Predictions of a model fitted to DFT for real and hypothetical materials (not simulated directly).

ML-r²SCAN+rVV10 run on Y3As2 (space group C2), (021) surface finished: work function φ = 3.19 eV
ML-r²SCAN and HSE06 run on NaBa₂Fe₂N₃ (space group C2/c, no. 15) finished: electronic dielectric constant = 6.67